Surrogate-model predictions

Calculations on a film of bcc Ta(110) on orthorhombic HfTe5(010) with ML-predicted r2SCAN+rVV10 yield a work of separation of 1.76 J/m². With ML-predicted r2SCAN+rVV10, we obtain for a film of cubic PbSe(100) on chalcopyrite CuInTe2(001) a work of separation of 0.3 J/m². With ML-predicted r2SCAN+rVV10, we obtain for a film of hexagonal Sc5Ge3(0001) on cubic CoGa(110) a work of separation of 2.52 J/m². Calculations on a film of hexagonal NiSb(10-11) on cubic RuAl(100) with ML-predicted r2SCAN+rVV10 yield a work of separation of 3.95 J/m². Calculations on a film of 1T'-MoTe2(001) on hexagonal Mn5Ge3(10-10) with ML-predicted r2SCAN+rVV10 yield a work of separation of 0.76 J/m². With ML-predicted r2SCAN+rVV10, we obtain for Im-3m Ta(100) on P4/mmm TaRu(101) a work of separation of 4.43 J/m². With ML-predicted r2SCAN+rVV10, we obtain for a film of orthorhombic Y4C5(110) on tetragonal PtS(101) (remark: this method failed a lab check: work of separation) a work of separation of 2.18 J/m². With ML-predicted r2SCAN+rVV10, we obtain for a film of cubic Ba3SnO(110) on cubic Ag2O(110) (remark: this method failed a lab check: work of separation) a work of separation of 2.32 J/m².